Neural-network predictions.

With ML-r2SCAN+rVV10, we obtain for P3̄m1 Sc₂C(011̄1)/Ia3̄ In₂O₃(110) a smallest cross-interface atomic separation of 2.0 Å.
With ML-r2SCAN+rVV10, we obtain for Pnma Co₂Si(101)/I4̄2d CuInS₂(110) a smallest cross-interface atomic separation of 2.1 Å.
With ML-r2SCAN+rVV10, we obtain for Pm-3m AuZn(111) on P3121 GaPO4(10-10), fit 3 a smallest cross-interface atomic separation of 2.0 Å.
With ML-r2SCAN+rVV10, we obtain for Fm3̄m LaP(100)/Pnma SrHfO₃(010) a smallest cross-interface atomic separation of 2.5 Å.
With ML-r2SCAN+rVV10, we obtain for Fm3̄m Fe₃Si(111)/F4̄3m InAs(110) a smallest cross-interface atomic separation of 2.4 Å.
Calculations on P2₁/c MoO₂(010)/P6₂22 NbSi₂(0001) with ML-r2SCAN+rVV10 yield a smallest cross-interface atomic separation of 1.8 Å.
Calculations on I4₁md NbAs(001)/P3₁21 Te(101̄0) with ML-r2SCAN+rVV10 yield a smallest cross-interface atomic separation of 2.7 Å.
Calculations on P42/mnm MoO2(001) on Fm-3m KBr(100) with ML-r2SCAN+rVV10 yield a smallest cross-interface atomic separation of 2.8 Å.